All results below come from a machine-learned surrogate that estimates what the named method would give; none is a calculation or measurement. Some random noise has been added.

The ML-estimated r2SCAN+rVV10 value of the work of adhesion (energy per area to part the interface into relaxed surfaces, leaving the impurity where the energy is lower) for the CuPd(110)-on-Mo2N(001) (anti-anatase structure) interface carrying F at a dose of 6.9e14 cm^-2 (remark: this method has passed no lab check, and failed one on pairs that react) is about 1.6 J/m².
With ML-estimated r2SCAN+rVV10, the impurity-modified work of separation for Sn(100)/AlF3(01-12) (rhombohedral trifluoride structure) with 2/3 ML of Mn between film and substrate (remark: this method failed a lab check: a work of adhesion's change between two substrates) is about 0.3 J/m².
The entry for Ir(111)/Ta2C(0001) (anti-CdI2 structure) with 0.11 ML of S between film and substrate (remark: not checked against measurements) records the ML-estimated r2SCAN work of separation as about 4.1 J/m².
This section concerns ζ-Fe2N-type Mo2C(101) coated with Mo(110), with a sheet density of 1.3e15 Cl atoms per cm² at the boundary (remark: not checked against measurements), whose work of adhesion (energy per area to part the interface into relaxed surfaces, leaving the impurity where the energy is lower) in ML-estimated r2SCAN is 1.99 J/m².
In the case of a film of Ni(001) on corundum-type Al2O3(11-20) with 9.8 atoms of F per square nanometre at the interface (remark: not checked against measurements), the work of adhesion (energy per area to part the interface into relaxed surfaces, leaving the impurity where the energy is lower) from ML-estimated r2SCAN is 1.9 J/m2.
ML-estimated r2SCAN+rVV10 predicts the relaxed film-substrate work of separation for N-ended Ta2N(11-21) (ε-Fe2N structure) covered first with 1.2e15 atoms/cm² of N and then with Ta(110) (remark: this method has passed no lab check, and failed one on pairs that react) to be 2.78 J/m².
Entry for C-ended WC(0001) (tungsten carbide structure) covered first with N at a coverage of 3/4 ML and then with Ag(111) (remark: not checked against measurements): ML-estimated r2SCAN impurity-modified work of separation = about 1.3 J/m².
For Tl(0001) bonded to ζ-Fe2N-type W2C(101) with B at a coverage of 1/4 ML in between (remark: not checked against measurements), the ML-estimated r2SCAN relaxed separation energy per unit area is 1.3 J/m².
What does ML-estimated r2SCAN+rVV10 give for the work of separation of Sb(0001) deposited over 11.6 atoms/nm² of Cl on Mo-ended A15-type Mo3Si(001) (remark: this method has passed no lab check, and failed one on pairs that react)? 0.9 J/m2.
The ML-estimated r2SCAN+rVV10 data give the work of adhesion (energy per area to part the interface into relaxed surfaces, leaving the impurity where the energy is lower) for the V(110)-on-MgAl2O4(001) (spinel structure) interface carrying 0.95 ML of O (remark: this method failed a lab check: a work of adhesion's change between two substrates) as 0.4 J/m².
The ML-estimated r2SCAN+rVV10 data give the relaxed interfacial work of separation for the Rh(001)/O-ended PdCoO2(0001) (delafossite structure) junction incorporating Cl at 8.5 atoms per nm² (remark: this method has passed no lab check, and failed one on pairs that react) as about 0.49 J/m2.
For reference, the ML-estimated r2SCAN+rVV10 interfacial work of separation for a film of Pt(111) on YF3(010) (β-YF3 structure) with 1/3 ML of Cr at the interface (remark: this method failed a lab check: a work of adhesion's change between two substrates) is about 0.63 J/m².
Note that the ML-estimated r2SCAN+rVV10 work of adhesion (energy per area to part the interface into relaxed surfaces, leaving the impurity where the energy is lower) for the Ag(111)/tugarinovite-type MoO2(010) junction incorporating 2/3 ML of C (remark: this method has passed no lab check, and failed one on pairs that react) is 0.3 J/m².
Estimated relaxed film-substrate work of separation for a film of Au(001) on W2B(101) (CuAl2 structure) with O at a dose of 1.0e15 cm^-2 at the interface (remark: this method has passed no lab check, and failed one on pairs that react) (ML-estimated r2SCAN+rVV10): 0.64 J/m².
